Estimates from a network trained on simulations.

[ML-r2SCAN meta-GGA] monoclinic Na6OF4 in Cc: electron effective mass m* = 0.54 m0